Surrogate-model predictions

crystal, theory, remark, work of separation [J/m²]
Y(0001) bonded to NiSi(210) (MnP type), surrogate r2SCAN+rVV10, "this method has passed no lab check, and failed one on pairs that react", 3.32